Approximate values from a learned model for known or invented materials (not first-principles results).

Mg3Rh2PtIn3 (P-62m); ML-r2SCAN meta-GGA; AU 0.4
La4AsS3 (I4/mmm); ML-r2SCAN meta-GGA; AU 1.8
Pt2CuZn (Fm-3m); ML-r2SCAN meta-GGA; AU 2.1
Sc3TaO7 (Pnma); ML-r2SCAN meta-GGA; AU 0.26
Fe10Ag2Pt5W3 (Fm-3m); ML-r2SCAN meta-GGA; AU 0.8
Y6ScIn (P4/mmm); ML-r2SCAN meta-GGA; AU 0.7
LaNi4Mg12 (Pnnm); ML-r2SCAN meta-GGA; AU 0.5
DyNiSi2 (Cmcm); ML-r2SCAN meta-GGA; AU 0.27
C23H29S4As (P1); ML-r2SCAN+rVV10; AU 2.1
UFe2Co5Pt3 (Imma); ML-r2SCAN meta-GGA; AU 0.7
Ba3MgGe2O8 (P-3m1); ML-r2SCAN meta-GGA; AU 0.7
Ac3La3NiSe5 (C2/m); ML-r2SCAN+rVV10; AU 1.0